{"formula": "non-crystalline Al₀.₄₆Si₀.₃₁Sc₀.₂₃O₁.₆₅₅", "xc": "ML-DFT (r2SCAN)", "remark": "a learned potential made the glass", "formation energy per atom (ΔEf) [eV/atom]": -3.2}
{"formula": "non-crystalline Al₀.₅₂Si₀.₃₇La₀.₁₁O₁.₆₈₅", "xc": "ML-DFT (r2SCAN)", "remark": "a learned potential made the glass", "formation energy per atom (ΔEf) [eV/atom]": -3.1}
{"formula": "non-crystalline Si₀.₇Al₀.₁₉Y₀.₁₁O₁.₈₅", "xc": "ML-DFT (r2SCAN)", "remark": "a learned potential made the glass", "formation energy per atom (ΔEf) [eV/atom]": -3.0}
{"formula": "amorphous Ge5Ga8S67Se20", "xc": "ML-r²SCAN+D3", "remark": "a learned potential made the glass", "formation energy per atom (ΔEf) [eV/atom]": -0.1}
{"formula": "amorphous Si96Sc4 oxynitride with 23% N", "xc": "ML-DFT (r2SCAN)", "remark": "a learned potential made the glass", "formation energy per atom (ΔEf) [eV/atom]": -2.4}
{"formula": "non-crystalline As₅₆S₁₈Sb₁₆Si₁₀", "xc": "ML-r²SCAN+D3", "remark": "a learned potential made the glass", "formation energy per atom (ΔEf) [eV/atom]": -0.1}
{"formula": "non-crystalline S₀.₇₅As₀.₂₅", "xc": "ML-r²SCAN+D3", "remark": "a learned potential made the glass", "formation energy per atom (ΔEf) [eV/atom]": 0.0}
{"formula": "non-crystalline Mg₀.₃₈Al₀.₃₁Si₀.₂₇Ti₀.₀₄O₁.₄₆₅", "xc": "ML-DFT (r2SCAN)", "remark": "a learned potential made the glass", "formation energy per atom (ΔEf) [eV/atom]": -3.0}